# Neural-network predictions for possibly hypothetical materials (not first-principles results)

| Crystal | Symmetry | Case | Functional | Remark | Charge-state transition level (+1/0) referenced to the VBM [eV] |
|---|---|---|---|---|---|
| orthorhombic SrAl2S4 | Fddd | La at the Sr position (La_Sr) | ML-r2SCAN with HSE06 band edges | further charges may be stable | 3.75 |